Estimated by a model fitted to DFT

formula & method & remark & W$_{sep}$ [J/m^2] \\
\hline
Au(001) on BeO(11−20) (wurtzite structure) & surrogate r2SCAN+rVV10 & this method failed a lab check: a work of adhesion's change between two substrates & 0.6 \\
VTc(110) grown on NiSi(001) & surrogate r2SCAN+rVV10 & - & 4.2 \\
Pd$_3$B(001) grown on YGe(010) & surrogate r2SCAN+rVV10 & - & 2.7 \\
Re(10-10) grown on Sr$_2$Ge(001) & surrogate r2SCAN+rVV10 & this method failed a lab check: work of separation & 2.3 \\